Keep in mind that the ML-estimated Knoop hardness of Pr2SnPd2 is 345 HV.
Nb0.75Mn2.25 (room temperature) — ML-estimated characteristic Debye temperature: 400 K
"IrC2","ML-estimated volume modulus","470 GPa"
Typical value at room temperature, ML-estimated band gap of CsLuSe2: 3.40 eV
Note that the room-temperature ML-estimated energy gap of Re0.4Mo0.6O2 is 0.57 electron-volts.
In what follows, the ML-estimated volume per atom of H2B5Br2S3 is taken as 17.99 Å³.
In3NbO7 has a room-temperature ML-estimated energy of formation of -2.2 eV per atom.
% YbAgTe2 (#122): ML-estimated bulk modulus = 42.3 GPa
Note that the room-temperature ML-estimated fundamental gap of Rb2MoCl6 is 1.17 electronvolts.
"Ni2LaNbO6","ML-estimated dielectric constant","19.6"
Among its properties, BaCuGe has an ML-estimated Vickers hardness H_V of 1.98 GPa.
In Cs2VH8F5, ML-estimated volume per atom is 13.4 Å³.